Machine-learning estimates, not calculations

Compound	Symmetry	Case	Theory	Result
diamond cubic Si	Fd-3m	Cu_Si-Li_i complex	estimated HSE06	binding energy of the neutral pair 1.42 eV
crystalline InGaZnO4, with Ga and Zn ordered in rows	-	Li on Zn's site next to Mg on In's site	estimated HSE06	association energy for Li_Zn(-1) + Mg_In(-1) → Li_Zn–Mg_In(-2) -0.37 eV
4H-SiC	-	Cl_C-N_i pair	estimated HSE06	Fermi-level-dependent binding energy at mid-gap 1.74 eV
β-Ga2O3	-	nearest-neighbour pair of substitutional P on the O site and a single Mg atom replacing Ga	ML-estimated HSE06	binding energy (positive if they attract) (Mg_Ga(-1) + P_O(0) → Mg_Ga–P_O(-1)) -0.26 eV
monoclinic ZrO2	-	Ga-on-O substitution with F at a site normally held by O as its nearest neighbour	ML-HSE06	binding energy (positive if they attract) (F_O(+1) + Ga_O(0) → F_O–Ga_O(+1)) 0.38 eV
polar orthorhombic HfO2	-	substitutional W on the Hf site directly beside substitutional Lu on the Hf site	surrogate HSE06	complex binding energy for total charge -5 -0.38 eV
zinc-blende SiGe	F-43m	nearest-neighbour configuration of P on the Ge sublattice and Be at a site normally held by Ge, an ordered alloy	ML-HSE06	binding energy for E_F pinned at the conduction band's bottom 0.59 eV
cubic In2O3	-	empty O lattice site and Hf occupying one In site on neighbouring sites	surrogate HSE06	binding energy of the neutral pair -0.56 eV
α-GaN	-	substitutional Li on the Ga sublattice paired with a Cu interstitial	ML-predicted HSE06	fixed-charge binding energy (q = 0) 2.93 eV
wurtzite AlN	P63mc	complex of Fe at an Al site and Mn in place of one Al atom	estimated HSE06	energy lowering upon pairing, Fe_Al(-1) + Mn_Al(-1) → Fe_Al–Mn_Al(-2) -0.37 eV
α-Al2O3	R-3c	B on the Al sublattice as a nearest neighbour of a single Al vacancy	ML-estimated HSE06	binding energy (positive if they attract) (B_Al(0) + v_Al(-1) → B_Al–v_Al(-1)) 1.16 eV